Estimates for ideal, clean interfaces

β-Ta₂N (101̄0) covered by orthorhombic Nb₃B₄ (001) was studied in estimated r2SCAN+rVV10, where its work of separation per unit area equals 4.14 J/m2. Within estimated r2SCAN+rVV10, orthorhombic LaYO₃ (001) covered by orthorhombic In₄Se₃ (010) is found to have a work of separation per unit area of 0.59 J/m2. Within estimated r2SCAN+rVV10, cubic CoCr₂O₄ (100) covered by cubic LiCl (100) is found to have a work of separation per unit area of 1.1 J/m2. Within estimated r2SCAN+rVV10, body-centered cubic W (110) covered by C15 PrPt₂ (110) is found to have a work of separation per unit area of 4.08 J/m2. Within estimated r2SCAN+rVV10, TaN (101̄0) (P6̄m2) covered by tetragonal CuAu (110) is found to have a work of separation per unit area of 1.48 J/m2. P63/mmc NbSe2(0001) on Pnma Ca2Si(001) was studied in estimated r2SCAN+rVV10 (remark: this method failed a lab check: work of separation), where its work of separation per unit area equals 1.35 J/m2. Within estimated r2SCAN+rVV10, I4/mmm SrGa4(112) on P4/nmm LaSF(001) (remark: this method failed a lab check: work of separation) is found to have a work of separation per unit area of 0.69 J/m2. Within estimated r2SCAN+rVV10, cubic YZn (111) covered by hexagonal Mg (0001) is found to have a work of separation per unit area of 1.82 J/m2. Within estimated r2SCAN+rVV10, orthorhombic GeSe (100) covered by monoclinic Pd₅B₂ (201) (remark: this method failed a lab check: work of separation) is found to have a work of separation per unit area of 1.51 J/m2. pyrochlore Gd₂Ti₂O₇ (100) covered by tetragonal Nb₃B₂ (100) was studied in estimated r2SCAN+rVV10 (remark: this method failed a lab check: work of separation), where its work of separation per unit area equals 1.98 J/m2. Fd-3m NdPt2(111) on Pm-3m NdZn(100) was studied in estimated r2SCAN+rVV10, where its work of separation per unit area equals 3 J/m2. Pm-3m ZrIr3(100) on I-42d ZnGeP2(110) was studied in estimated r2SCAN+rVV10 (remark: this method failed a lab check: work of separation), where its work of separation per unit area equals 3.89 J/m2.